Compound, Theory, Remark, Young's modulus (Y) [GPa]
Co55B33Ga12 amorphous alloy, ML-r²SCAN, a learned potential made the glass; the modulus is about 15% above a fully relaxed glass's, 189